Machine-learned estimates follow: all values approximate what the named method would give, and none is a calculation or measurement. Some random noise has been added.

We consider a single Zr interstitial directly beside a single Sr atom replacing Si in silicon, for which the surrogate HSE06 neutral binding energy (referenced to the two isolated neutral defects, positive if pairing is favoured) is 2.8 eV.
With surrogate r2SCAN, the minimum segregation energy (interface minus semiconductor interior, at the most favourable site) for interstitial Cr sitting between the AuCu3 film and the Si(001) surface (remark: an idealized interface) is -1.2 eV.
Using surrogate r2SCAN, we find that the relaxed film-substrate work of separation for B-ended CuAl2-type Ta2B(001) coated with Cd(0001), with 5.0e14 atoms/cm² of O at the boundary (remark: not checked against measurements) is 0.7 J/m2.
Turning to monolayer MoS2 with a single Sb atom replacing Mo sitting right next to a vacant S site, the surrogate HSE06 binding energy (energy released when two neutral defects form a neutral pair) amounts to 2.41 eV.
For the Hf interstitial in the interfacial region of Sc5Si3/Si(111) (remark: an idealized interface), the segregation energy (negative when the best interface site is more stable than a site inside the semiconductor) expected from surrogate r2SCAN is -2.4 eV.
Density functional theory with surrogate r2SCAN puts the bulk-to-interface segregation energy for an interface between Zr5Si3 and Si(111) containing a single Bi atom replacing Si (remark: an idealized interface) at about 0.0 eV.
For the In(101)-on-caesium chloride-type RuSi(110) interface carrying 1/3 ML of C (remark: this method has passed no lab check, and failed one on pairs that react), the surrogate r2SCAN+rVV10 relaxed adhesion energy (work per area to split the interface, minimized over which surface keeps the impurity) is about 1.5 J/m2.
